Approximate values from a learned model for materials that may not exist (not first-principles results):

Within ML-r2SCAN meta-GGA, antiperovskite Ho₃AlC is found to have a reflectance at the dip of 42 %.